Rough figures, taken from calculations and perturbed at random.

Note that the approximate r2SCAN E_seg (relative to bulk GaN) for a substitutional Fe impurity (Ga or In site) at the In0.25Ga0.75N/GaN(0001) interface (2.85 × 10¹⁴ atoms per square centimeter) (remark: a nearly equal site gives another shift) is -0.1 eV.
Within the approximate r2SCAN approximation, the E_seg (relative to bulk In0.25Ga0.75As) for interstitial F at the In0.25Ga0.75As/GaAs(001) interface (0.78 × 10¹⁴ atoms per square centimeter) takes the value about 0.06 eV.
Question: For a substitutional Mn impurity (Ga or In site) at the In0.25Ga0.75As/GaAs(001) interface (1.56 × 10¹⁴ atoms per square centimeter), what is the E_seg (relative to bulk GaAs) in approximate HSE06? Answer: -0.21 eV.
Result for substitutional N on the As site at the Al0.25Ga0.75As/GaAs(001) interface (0.78 × 10¹⁴ atoms per square centimeter), approximate r2SCAN level, E_seg (relative to bulk Al0.25Ga0.75As): 0.08 eV.
Going by approximate r2SCAN, the E_seg (relative to bulk In0.25Ga0.75As) for substitutional Te on the As site at the In0.25Ga0.75As/GaAs(001) interface (0.78 × 10¹⁴ atoms per square centimeter) should be 0.0 eV.
Our approximate HSE06 estimate of the E_seg (relative to bulk Si0.5Ge0.5) for a substitutional N impurity (Ge or Si site) at the Si0.5Ge0.5-on-Si(110) interface (1.19 × 10¹⁴ atoms per square centimeter) (remark: another sort of site lies lower; the alloy is an ordered stand-in) is 0.00 eV.
In approximate r2SCAN, the E_seg (from bulk Si) associated with interfacial O_i in Si0.75Ge0.25/Si(110) (0.6 × 10¹⁴ atoms per square centimeter) (remark: the alloy is an ordered stand-in) is -0.1 eV.
The E_seg (from bulk Si) obtained with approximate r2SCAN for Cu as an interstitial at the interface of Si on Si0.75Ge0.25(001) (1.66×10¹⁴ per cm²) (remark: the alloy is an ordered stand-in) is -0.03 eV.
If you need the E_seg (from bulk Si) for B_Ge or B_Si at the Ge/Si(001) interface (1.69 × 10¹⁴ atoms per square centimeter), approximate r2SCAN gives -0.33 eV.
